Task: estimate the ML-HSE06 + spin-orbit coupling result for Ge/Al0.3125Ga0.6875As0.8125Sb0.1875 on InP(001) (remark: this method failed a lab check).
Answer: electron barrier from the first layer into the second 0.36 eV

Task: estimate the ML-HSE06 + spin-orbit coupling result for an InSb0.125As0.875/InSb0.25As0.75 heterostructure, strained to GaAs (001) (remark: this method failed a lab check).
Answer: electron barrier from the first layer into the second 0.07 eV

Q: What does ML-HSE06 + spin-orbit coupling give for GaAs0.6875Sb0.3125/GaP0.9375Sb0.0625 on GaAs(001) (remark: this method failed a lab check)?
A: The electron barrier from the first layer into the second is 0.00 eV.

Task: estimate the ML-HSE06 + spin-orbit coupling result for InAs0.1875P0.8125/AlAs0.4375Sb0.5625 on InP(001) (remark: this method failed a lab check).
Answer: electron barrier from the first layer into the second 0.71 eV

Q: What does ML-HSE06 + spin-orbit coupling give for a Ga0.9375In0.0625Sb/ZnTe heterostructure, strained to InAs0.5P0.5 (001) (remark: this method failed a lab check)?
A: The electron barrier from the first layer into the second is 0.58 eV.

Task: estimate the ML-HSE06 + spin-orbit coupling result for Ge/Zn0.1875Mg0.8125S on Ge(001) (remark: this method failed a lab check).
Answer: electron barrier from the first layer into the second 0.38 eV

Q: What does ML-HSE06 + spin-orbit coupling give for an In0.25Al0.75P0.4375Sb0.5625/Al0.875Ga0.125As0.6875P0.3125 heterostructure, strained to In0.625Ga0.375As (110) (remark: this method failed a lab check)?
A: The electron barrier from the first layer into the second is -0.28 eV.

Q: What does ML-HSE06 + spin-orbit coupling give for GaAs0.6875Sb0.3125/Hg0.6875Mg0.3125S on InP(001) (remark: this method failed a lab check)?
A: The electron barrier from the first layer into the second is -0.60 eV.

Q: What does ML-HSE06 + spin-orbit coupling give for AlAs0.75P0.25/In0.4375Al0.1875Ga0.375As on In0.1875Ga0.8125As(001) (remark: this method failed a lab check)?
A: The electron barrier from the first layer into the second is -0.18 eV.

Q: What does ML-HSE06 + spin-orbit coupling give for a Ge0.59375Si0.40625/Ge0.5Si0.5 heterostructure, strained to Si (001) (remark: this method failed a lab check)?
A: The electron barrier from the first layer into the second is -0.03 eV.

Q: What does ML-HSE06 + spin-orbit coupling give for In0.0625Al0.9375N/Al0.1875Ga0.8125N on Al0.75Ga0.25N(0001) (remark: this method failed a lab check)?
A: The electron barrier from the first layer into the second is -0.76 eV.

Q: What does ML-HSE06 + spin-orbit coupling give for a Ga0.75In0.25As/Ga0.6875In0.3125As heterostructure, strained to InP (001) (remark: this method failed a lab check)?
A: The electron barrier from the first layer into the second is -0.03 eV.

Q: What does ML-HSE06 + spin-orbit coupling give for an Al0.3125Ga0.6875As0.5P0.5/Ga0.5Al0.5P heterostructure, strained to GaP (001) (remark: this method failed a lab check)?
A: The electron barrier from the first layer into the second is -0.12 eV.

Q: What does ML-HSE06 + spin-orbit coupling give for a Ga0.125Al0.875As/InSb heterostructure, strained to In0.4375Al0.5625As0.5P0.5 (001) (remark: this method failed a lab check)?
A: The electron barrier from the first layer into the second is -0.42 eV.

Q: What does ML-HSE06 + spin-orbit coupling give for an In0.1875Al0.8125As0.875Sb0.125/In0.5625Ga0.4375As0.5625P0.4375 heterostructure, strained to InP (001) (remark: this method failed a lab check)?
A: The electron barrier from the first layer into the second is -0.64 eV.

Q: What does ML-HSE06 + spin-orbit coupling give for Al0.5625Ga0.4375As0.0625Sb0.9375/In0.875Ga0.125As on GaSb(001) (remark: this method failed a lab check)?
A: The electron barrier from the first layer into the second is -1.32 eV.

Q: What does ML-HSE06 + spin-orbit coupling give for Al0.25Ga0.75As0.8125P0.1875/In0.1875Ga0.8125As0.6875P0.3125 on GaAs(110) (remark: this method failed a lab check)?
A: The electron barrier from the first layer into the second is -0.26 eV.

Q: What does ML-HSE06 + spin-orbit coupling give for a Ge0.1875Si0.8125/Ge0.59375Si0.40625 heterostructure, strained to Si0.75Ge0.25 (001) (remark: this method failed a lab check)?
A: The electron barrier from the first layer into the second is 0.22 eV.

Task: estimate the ML-HSE06 + spin-orbit coupling result for In0.1875Ga0.8125As0.75P0.25/In0.25Ga0.75As on GaP(110) (remark: this method failed a lab check).
Answer: electron barrier from the first layer into the second -0.15 eV

Q: What does ML-HSE06 + spin-orbit coupling give for a GaSb0.25As0.75/GaP0.125As0.875 heterostructure, strained to Hg0.125Cd0.875S (001) (remark: this method failed a lab check)?
A: The electron barrier from the first layer into the second is 0.03 eV.

Q: What does ML-HSE06 + spin-orbit coupling give for a GaSb0.125As0.875/GaP0.0625As0.9375 heterostructure, strained to GaAs (110) (remark: this method failed a lab check)?
A: The electron barrier from the first layer into the second is 0.02 eV.

Task: estimate the ML-HSE06 + spin-orbit coupling result for a Ga0.125In0.875As/Al0.5625In0.4375As heterostructure, strained to InP (110) (remark: this method failed a lab check).
Answer: electron barrier from the first layer into the second 0.66 eV

Task: estimate the ML-HSE06 + spin-orbit coupling result for an InP/In0.3125Al0.4375Ga0.25As heterostructure, strained to InP (110) (remark: this method failed a lab check).
Answer: electron barrier from the first layer into the second 0.10 eV

Q: What does ML-HSE06 + spin-orbit coupling give for In0.5625Al0.125Ga0.3125As/In0.5625Al0.4375As on InP(110) (remark: this method failed a lab check)?
A: The electron barrier from the first layer into the second is 0.34 eV.

Q: What does ML-HSE06 + spin-orbit coupling give for a Ga0.4375In0.5625As/AlAs heterostructure, strained to In0.125Ga0.875As (110) (remark: this method failed a lab check)?
A: The electron barrier from the first layer into the second is 0.53 eV.

Task: estimate the ML-HSE06 + spin-orbit coupling result for an In0.5625Ga0.4375As0.125P0.875/Ga0.5Al0.5As heterostructure, strained to InAs (110) (remark: this method failed a lab check).
Answer: electron barrier from the first layer into the second 0.27 eV

Q: What does ML-HSE06 + spin-orbit coupling give for In0.0625Ga0.9375Sb/In0.5625Al0.4375As0.75Sb0.25 on GaSb(110) (remark: this method failed a lab check)?
A: The electron barrier from the first layer into the second is -0.38 eV.

Q: What does ML-HSE06 + spin-orbit coupling give for CdS0.4375Se0.5625/In0.5Al0.5As on GaSb(110) (remark: this method failed a lab check)?
A: The electron barrier from the first layer into the second is 0.22 eV.

Task: estimate the ML-HSE06 + spin-orbit coupling result for Al0.375Ga0.625As0.5625Sb0.4375/In0.5Al0.5As on In0.75Ga0.25As(110) (remark: this method failed a lab check).
Answer: electron barrier from the first layer into the second -0.21 eV

Q: What does ML-HSE06 + spin-orbit coupling give for an InP0.8125As0.1875/Al0.9375Ga0.0625As0.5P0.375Sb0.125 heterostructure, strained to Ge (110) (remark: this method failed a lab check)?
A: The electron barrier from the first layer into the second is 0.26 eV.

Task: estimate the ML-HSE06 + spin-orbit coupling result for In0.125Ga0.875As0.125Sb0.875/In0.6875Ga0.3125As on AlSb(001) (remark: this method failed a lab check).
Answer: electron barrier from the first layer into the second -0.62 eV

Q: What does ML-HSE06 + spin-orbit coupling give for a Cd0.5Zn0.5Se/Ga0.375In0.625As heterostructure, strained to InP (110) (remark: this method failed a lab check)?
A: The electron barrier from the first layer into the second is -0.26 eV.